All results below come from a machine-learned surrogate that estimates what the named method would give; none is a calculation or measurement. Some random noise has been added.

For the Be_Si substitutional defect placed at the CoSi-on-Si(111) interface (remark: an idealized interface), the ML-estimated r2SCAN segregation energy (final minus initial energy as the dopant leaves the semiconductor interior for the best interface site) is -2.1 eV.
The ML-estimated r2SCAN data give the dopant segregation energy (best interface site relative to the semiconductor interior, negative if the interface is preferred) for a substitutional N atom at an interface site in the HfSi (FeB type)/SiGe(001) stack (remark: an idealized interface) as -3.70 eV.
The short answer is that the ML-estimated r2SCAN segregation energy per dopant atom for ZrGe (FeB type) on Si(111) with an interstitial Ta atom at the interface (remark: an idealized interface) is -1.98 eV.
Using ML-estimated r2SCAN, we find that the bulk-to-interface segregation energy for the Mn interstitial at the interface that Si(001) forms with a-La₂O₃ (remark: an idealized interface; a learned potential made the glass) is -0.03 eV.
For the Te-on-Si substitution at the boundary between Si(110) and a film of Pb (remark: an idealized interface), the energy of segregation (dopant at the optimal interface site minus dopant in the semiconductor) expected from ML-estimated r2SCAN is -2.46 eV.
The short answer is that the ML-estimated r2SCAN dopant segregation energy for the a-ZrO₁.₇₁N₀.₁₉/SiGe₃(001) interface with substitutional Sn (remark: an idealized interface; a learned potential made the glass) is about 0.1 eV.
In the case of Ti at an interstitial site sitting between the Rh₂Si film and the Si(111) surface (remark: an idealized interface), the bulk-to-interface segregation energy from ML-estimated r2SCAN is about -3.37 eV.
ML-estimated r2SCAN puts the dopant segregation energy (best interface site relative to the semiconductor interior, negative if the interface is preferred) for substitutional C at the interface between NbGe₂ and SiGe(110) (remark: an idealized interface) at -0.7 eV.
